ML estimates for possibly hypothetical materials (not simulated directly).

Task: estimate the ML-hybrid DFT (HSE06) result for the (20-1) surface of Br1 Ca1 O2 Sb1 (space group P21/m) (from the bulk band edges).
Answer: valence band maximum below the vacuum level 6.25 eV